Properties predicted by machine learning for real and hypothetical materials:

## Ba5Sb2O9(O2) (space group C2/c)
ML-HSE results
high-frequency relative permittivity: 3.59

## P-6m2 MoP(10-10) on Pnma SrSnO3(001)
ML-r²SCAN+rVV10 with HSE06 band edges results
remark: this method failed a lab check
barrier height Φ_Bn: -0.02 eV

## BeCd₂O₃ (space group No. 44), (110) face
ML-r²SCAN results
surface energy per unit area: 0.89 J/m^2

## BaInGaHgSe5 (space group C2/c)
ML-r²SCAN+rVV10 results
remark: without LO-TO splitting
highest Γ-point phonon frequency: 279 cm-1

## Pd₃Ca₂S₈ (space group No. 42)
ML-r²SCAN results
remark: without LO-TO splitting
highest Γ-point phonon frequency: 429 cm-1

## AlGaO₃ (space group No. 12), point defect Mg_Ga
ML-r²SCAN with HSE06 band edges results
remark: further charges may be stable
acceptor ionization energy (0/1-): 1.51 eV

## GdAl5Ge3B2O18 (space group Cc)
ML-r²SCAN results
ε_elec from r2SCAN: 3.26

## BaAg2Mg2 (space group Pnma), (001) surface
ML-r²SCAN results
WF: 2.81 eV

## Li16P2ON8 (space group R-3)
ML-HSE results
high-frequency relative permittivity: 3.69

## In₀.₅₆₂₅Ga₀.₄₃₇₅As/AlAs heterojunction, pseudomorphic on InP(001)
ML-HSE06+SOC results
remark: this method failed a lab check
valence band offset E_v(first layer) − E_v(second layer): 0.41 eV

## Ba0.5Pb0.5Zr0.25Ti0.75O3/K0.5Na0.5NbO3 on AgTaO3(001)
an ML model of a dielectric-dependent hybrid+SOC results
remark: this method failed a lab check
valence band offset E_v(first layer) − E_v(second layer): 0.79 eV

## K4FeWO8 (space group P21/m)
ML-r²SCAN+U results
bulk modulus B_0: 32.4 GPa